Machine-learning estimates for real and hypothetical materials (not calculations).

| Compound | Symmetry | System | Theory | Remark | Result |
|---|---|---|---|---|---|
| HfNiAl2 | P4/mmm | (101) surface | ML-r²SCAN+rVV10 | - | work function φ 4.28 eV |
| interface of β-Al1.5In0.5O3 with β-Al0.75In0.25GaO3, strained to β-AlGaO3 (010) | - | - | an ML model of a dielectric-dependent hybrid + spin-orbit coupling | this method failed a lab check | barrier height for electrons going from β-Al1.5In0.5O3 to β-Al0.75In0.25GaO3 -0.26 eV |
| Y6Mg5Pt19Rh6 | I4/mmm | - | ML-r2SCAN | - | G 73 GPa |
| Y2Ga | Pnma | (011) surface plane | ML-r²SCAN+rVV10 | - | surface energy σ 1.31 J/m2 |
| PdPt4Zn2Ge | P4/mmm | - | ML-r2SCAN | - | ΔHf -0.45 eV per atom |
| NaGaGe2O6 | C2/c | at 300 K | ML-r2SCAN | - | monoisotopic lattice thermal conductivity 3.8 W m-1 K-1 |
| Cu4Au5Ge | P4/mmm | - | ML-HSE06 | - | predicted Eg 0.00 eV |
| β-Al1.25Ga0.75O3/β-Al0.25In0.5Ga1.25O3 on β-In0.5Ga1.5O3(010) | - | - | an ML model of a dielectric-dependent hybrid + spin-orbit coupling | this method failed a lab check | barrier height for holes going from β-Al1.25Ga0.75O3 to β-Al0.25In0.5Ga1.25O3 -0.13 eV |
| V3Ga2 | P4/mbm | (110) surface plane | ML-r2SCAN | - | work function φ 4.56 eV |
| Ag4Mn3PdO6 | C2/m | - | ML-r²SCAN, quasi-harmonic to first order | - | mean linear thermal expansion coefficient at room temperature from r2SCAN 8.3 ppm/K |
| interface of In0.5625Al0.4375As with In0.125Al0.875As, strained to GaAs (001) | - | - | ML-HSE06 + spin-orbit coupling | this method failed a lab check | barrier height for electrons going from In0.5625Al0.4375As to In0.125Al0.875As 0.14 eV |
| RbK2VBr8 | P2/m | - | ML-HSE06 | - | predicted Eg 0.77 eV |
| Ti5Nb2 | C2/c | (001) surface plane | ML-r2SCAN | - | work function φ 3.86 eV |
| Tl2Ta4O11 | P3m1 | (01-11) surface plane | ML-r2SCAN | - | ionization energy 6.37 eV |
| Fe2V4N | P4/mbm | - | ML-r2SCAN | - | G 112 GPa |
| C28H14Cl2N4 | P-1 | - | ML-G0W0 with spin-orbit coupling | - | predicted Eg 3.07 eV |
| Sc3Ir2Pt | P4/mmm | (110) surface | ML-r2SCAN | - | work function φ 4.02 eV |
| Hf15IrO32 | P1 | - | ML-r2SCAN | - | G 99 GPa |
| TiO2 | Pbca | interstitial Ag | an ML model of the study of a defect (r²SCAN, against HSE06's band edges) | further charges may be stable | defect formation enthalpy at mid-gap EF under the growth conditions most favourable to the defect 3.90 eV |
| Sr2ScP4Au | P-6m2 | - | ML-r²SCAN+rVV10 | - | ΔHf -1.04 eV per atom |
| Ca2YRuO6 | Pc | (010) surface plane | ML-r2SCAN | - | surface energy σ 1.30 J/m2 |
| ZrMgAu | P-62m | interchange of one Au atom and one Mg atom, charge: 0 | ML-r2SCAN | - | formation energy of a close antisite pair 1.22 eV |
| SrB3O4(OH)3 | P2_1/c | (101) surface plane | ML-r2SCAN | - | surface energy σ 0.54 J/m2 |
| Cd(0001) on Sc2Si2O7(110) (thortveitite structure) | - | - | ML-r²SCAN+rVV10 with HSE06 band edges | - | electron injection barrier 1.62 eV |